Properties predicted by machine learning for materials that may not exist (not calculations):

ML-r²SCAN+rVV10 gives CuCr4As10H10Cl2 [P-1] an elastic stiffness C33 of 48 GPa.

ML-r2SCAN gives intermetallic Co4Rh [I4/m, No. 87] an elastic stiffness C33 of 271 GPa.

ML-r2SCAN gives Ag3S4 [P63/m] an elastic stiffness C33 of 73 GPa.

ML-r2SCAN gives intermetallic TiTa4W3 [Pmmm, No. 47] an elastic stiffness C33 of 330 GPa.

ML-r2SCAN predicts that AsCuTe [Pnma, No. 62] has an elastic stiffness C33 of 86 GPa.

ML-r2SCAN gives Zr4TiIn2HC3 [P21/m, No. 11] an elastic stiffness C33 of 226 GPa.

ML-r2SCAN predicts that C6ClLa2N6RbSe6 [P63/m, No. 176] has an elastic stiffness C33 of 39 GPa.

ML-r2SCAN gives the gold palladium bismuth arsenide Au4PdBiAs2 [I4/mmm, No. 139] an elastic stiffness C33 of 167 GPa.

ML-r²SCAN+rVV10 and r²SCAN predicts that As4O3Te3 [Cm, No. 8] has an elastic stiffness C33 of 29 GPa.

ML-r2SCAN predicts that the potassium sodium chromium oxide K3NaCr2O8 [Cmc21, No. 36] has an elastic stiffness C33 of 58 GPa.

ML-r²SCAN+rVV10 gives the silver vanadium molybdenum sulfide AgVMoS4 [Pmma, No. 51] an elastic stiffness C33 of 167 GPa.

ML-r²SCAN+rVV10 gives the actinium ruthenium selenide Ac5RuSe4 [I4/m, No. 87] an elastic stiffness C33 of 121 GPa.

ML-r2SCAN gives intermetallic TiNiZn [P-62m, No. 189] an elastic stiffness C33 of 198 GPa.

ML-r²SCAN+rVV10 and r²SCAN predicts that Ag2BaGeS4 [I222, No. 23] has an elastic stiffness C33 of 63 GPa.

ML-r2SCAN gives intermetallic EuPdIn2 [Cmcm, No. 63] an elastic stiffness C33 of 83 GPa.

ML-r2SCAN gives Ni3RhSi8Sr4Zn4 [P-1, No. 2] an elastic stiffness C33 of 148 GPa.

ML-r2SCAN predicts that Li6CuAl4Se10 [P-1] has an elastic stiffness C33 of 60 GPa.

ML-r2SCAN predicts that intermetallic Cu2CdTa3 [P-3m1, No. 164] has an elastic stiffness C33 of 244 GPa.

ML-r2SCAN predicts that the lanthanum magnesium scandium arsenide La3Mg8ScAs4 [P4/mmm, No. 123] has an elastic stiffness C33 of 99 GPa.

ML-r²SCAN+rVV10 gives CoCu6SnPd2S10 [I-4m2] an elastic stiffness C33 of 113 GPa.

ML-r2SCAN predicts that CaMoO4 (calcium molybdenum oxide) [Pbcn, No. 60] has an elastic stiffness C33 of 133 GPa.

ML-r2SCAN predicts that Ag2As3Bi3Mo2Ni6Pd6 [P-3m1, No. 164] has an elastic stiffness C33 of 154 GPa.

ML-r2SCAN predicts that intermetallic Sc2Zn [I4/mmm, No. 139] has an elastic stiffness C33 of 97 GPa.

ML-r2SCAN predicts that Mg3Al10Cu6Ni6W9 [P21/m] has an elastic stiffness C33 of 287 GPa.

ML-r²SCAN+rVV10 and r²SCAN predicts that CrCu2S4Si [I-42m, No. 121] has an elastic stiffness C33 of 109 GPa.

ML-r2SCAN predicts that CaCuLaSeTe2 [Cmcm, No. 63] has an elastic stiffness C33 of 81 GPa.

ML-r²SCAN+U predicts that Br3FMn2 [C2/m, No. 12] has an elastic stiffness C33 of 38 GPa.

ML-r²SCAN+rVV10 predicts that Cl2H6Hg3MgO6 [P-3m1, No. 164] has an elastic stiffness C33 of 52 GPa.

ML-r2SCAN gives the beryllium hafnium oxide Be3Hf2O7 [P-421m, No. 113] an elastic stiffness C33 of 350 GPa.

ML-r²SCAN+rVV10 predicts that I2TeTl [P-1, No. 2] has an elastic stiffness C33 of 24 GPa.

ML-r²SCAN+U+rVV10 predicts that Ni2F5 [C2/c] has an elastic stiffness C33 of 142 GPa.

ML-r²SCAN+rVV10 gives Bi2Ge3Se6 [Cm, No. 8] an elastic stiffness C33 of 42 GPa.